orthorhombic KAl8 [Fddd, orthorhombic] by ML-r2SCAN meta-GGA → reflectivity at 633 nm 79.9 %
K5Dy3Mg3ZrTe12 [P422] by ML-r2SCAN+rVV10 shifted to the HSE06 gap → n (E ∥ c, λ = 589 nm) 2.93
Co5Pt [P4/mmm] by ML-r2SCAN meta-GGA → energy of formation including the spin-orbit interaction -0.01 eV atom⁻¹
trigonal Rb3Cd2MgCl9 [P-3m1, trigonal] by ML-r2SCAN+rVV10 shifted to the HSE06 gap → estimated energy difference ΔE (absorption onset minus band gap) 0.547 eV